Crystal; Symmetry; Theory; Energy at which direct absorption first reaches 1 per micrometre [eV]
monoclinic YIn2Cl4; C2/c, No. 15; ML-r2SCAN+U shifted to the HSE06 gap; 1.9
orthorhombic ordered Zn0.5Cd0.5S; Pnma, No. 62; ML-r2SCAN+rVV10 shifted to the HSE06 gap; 2.7